Machine-learning estimates (not simulated directly):

SrY₂O₄ (space group Cmcm, No. 63), Zr_{Y} defect by ML-r2SCAN with HSE06 band edges (remark: further charges may be stable) => transition level above valence band (0/-1) 4.8 eV
YBiO₃ (space group Pnma, No. 62), F_{O} defect by ML-r2SCAN with HSE06 band edges (remark: further charges may be stable) => transition level above valence band (0/-1) 3.0 eV
ScN (space group Fm-3m, No. 225), Mg_{Sc} defect by ML-DD-RSH-CAM (remark: further charges may be stable) => transition level above valence band (0/-1) 0.0 eV
CoGeTe (space group Pbca), N on Te's site by ML-r2SCAN with HSE06 band edges (remark: further charges may be stable) => transition level above valence band (0/-1) 0.3 eV
AgInS2 (space group I-42d), Ni on In's site by ML-hybrid DFT (HSE06) (remark: further charges may be stable) => transition level above valence band (0/-1) 0.4 eV
Ba₃CaRu₂O₉ (space group P6₃/mmc, No. 194), V_{Ca} defect by ML-DD-RSH-CAM (remark: further charges may be stable) => transition level above valence band (0/-1) 1.5 eV
BaGeTeO₆ (space group P312, No. 149), Ga_{Ge} defect by ML-r2SCAN with HSE06 band edges (remark: further charges may be stable) => transition level above valence band (0/-1) 1.8 eV
TbBi₂O₄Br (space group P4/mmm, No. 123), Y_{Bi} defect by ML-DD-RSH-CAM (remark: further charges may be stable; 4f levels left out) => transition level above valence band (0/-1) 3.3 eV